These calculated values have been blurred a little, so none is exact

wurtzite GaN, empty Ga lattice site paired with a single In atom replacing Ga at nearest-neighbour distance / approximate HSE06 (remark: In_Ga–v_Ga can rearrange into a lower defect) / -1/-2 thermodynamic level (from VBM): 1.7 eV
polar orthorhombic HfO2, La_Hf-Mg_Hf pair / approximate HSE06 (remark: the host may rearrange around La_Hf–Mg_Hf(+2); the host may rearrange around La_Hf–Mg_Hf(+1)) / transition level for +2/+1 relative to the VBM: 0.7 eV
4H-SiC (P63mc), complex of a P_C substitution and an O_i interstitial / approximate HSE06 (remark: P_C–O_i(+1) is lower with its parts further apart; at or just beyond a band edge in HSE06) / position of the +3/+1 level above the VBM: 0.13 eV